ML-r2SCAN predicts that RhHfAs (#216) has an effective mass of holes of 0.42 mₑ. ML-r²SCAN+rVV10 gives Ta₂Li₃Na₃Se₈ (#139) an effective mass of electrons of 1.33 mₑ. ML-PBEsol gives a Pd₂Al₂H(001) slab (#64) an E_surf of 1.26 J m⁻². ML-r²SCAN+rVV10 with HSE06 band edges gives ML phosphorene contacted by Ti₂CCl₂ (remark: this method failed a lab check) an n-type Schottky barrier height of 0.81 eV. ML-r2SCAN predicts that Zn₄Zr₄SbC₅ (#30) has a ΔHf of -0.51 eV/atom. an ML model of the study of a defect (r²SCAN+rVV10, against HSE06's band edges) predicts that a F substitutional on Se in ordered ZnTe₀.₇₅Se₀.₂₅ (#215) (remark: further charges may be stable) has a formation energy of the defect with the Fermi level at mid-gap, under growth conditions that favour it of 1.57 eV. ML-r2SCAN gives a-ZrO₂ covered by Hf₃Ru, with 7 O/nm² at the interface (remark: a learned potential made the glass; this method failed a lab check) an effective work function of 3.55 eV. ML-r²SCAN+rVV10 with HSE06 band edges gives F-43m AlAs(100) on Pnma Sb2Se3(100) a valence band step from Sb₂Se₃ to AlAs of 0.36 eV.